Rough figures, taken from calculations and perturbed at random

crystal  system  theory  remark  charge-state transition level (−/0) referenced to the VBM [eV]
monoclinic HfO2  calcium dopant on a hafnium site paired with a calcium dopant on a hafnium site  approximate hybrid DFT (HSE06)  the host may rearrange around Ca_Hf–Ca_Hf(0); the host may rearrange around Ca_Hf–Ca_Hf(-1)  0.7